# Neural-network predictions for real and hypothetical materials (not calculations)

Formula & Space group & Method & Remark & Top optical phonon [cm⁻¹] \\
\hline
Zr$_2$PtO$_5$ & Cmcm, #63 & ML-r²SCAN & without LO-TO splitting & 745 \\
AlInNi$_2$Bi$_3$AsO$_{12}$ & C2/c, #15 & ML-r²SCAN & without LO-TO splitting & 749 \\
strontium zinc tungstate & Pmn2$_1$, #31 & ML-r2SCAN+U & without LO-TO splitting & 853 \\
La$_8$Sn$_3$Se$_3$Cl$_2$O$_2$ & C2/m, #12 & ML-r²SCAN & without LO-TO splitting & 318 \\
BaCe$_2$CuS$_5$ & I4/mcm, #140 & ML-r²SCAN & without LO-TO splitting & 354 \\
CoFeVO$_5$ & Cmc2$_1$, #36 & ML-r2SCAN+U & without LO-TO splitting & 883 \\
ZnZrN$_2$ & Pnma, #62 & ML-r²SCAN & without LO-TO splitting & 732 \\
FeCoSi & Pnma, #62 & ML-r²SCAN & without LO-TO splitting & 418 \\
NaGd$_3$W$_3$SiO$_{16}$ & P$\bar{4}$, #81 & ML-r²SCAN & without LO-TO splitting & 968 \\
Ba$_3$Zr$_2$PuO$_9$ & C2/m, #12 & ML-r2SCAN+U & without LO-TO splitting & 777 \\
Pt(H$_2$PO$_4$)(PO$_4$) & P1, #1 & ML-r2SCAN+rVV10 & without LO-TO splitting & 3100 \\
beryllium monoxide & P6$_3$mc, #186 & ML-r²SCAN & without LO-TO splitting & 887 \\
K2ZnSb(SH)S3 & P-1 & ML-r²SCAN & without LO-TO splitting & 2674 \\
Na5In4I9 & I4/mmm & ML-r2SCAN+rVV10 & without LO-TO splitting & 154 \\
K$_2$GaBMg$_4$ & P4/nbm, #125 & ML-r²SCAN & without LO-TO splitting & 551 \\
lead(II) titanate & P2$_1$/c, #14 & ML-r²SCAN & without LO-TO splitting & 792 \\
LaAl$_4$Cr$_4$Ga$_7$O$_{24}$ & C2/m, #12 & ML-r2SCAN+U & without LO-TO splitting & 810 \\
Mg2TaIrO6 & P-1 & ML-r2SCAN+U & without LO-TO splitting & 800 \\
Ba$_2$SbAt & R$\bar{3}$m, #166 & ML-r2SCAN+rVV10 & without LO-TO splitting & 118 \\
Ca$_7$PdN$_6$ & Ibam, #72 & ML-r²SCAN & without LO-TO splitting & 625 \\
Y$_3$Co$_4$Si$_2$Sn$_8$ & P$\bar{3}$m1, #164 & ML-r²SCAN & without LO-TO splitting & 345 \\
Na2Bi(SO4)F3 & P-1 & ML-r2SCAN+U & without LO-TO splitting & 1114 \\
KCuUS$_3$ & Cmcm, #63 & ML-r2SCAN+rVV10 & without LO-TO splitting & 317 \\
disodium disilicate & I4$_1$, #80 & ML-r²SCAN & without LO-TO splitting & 1128 \\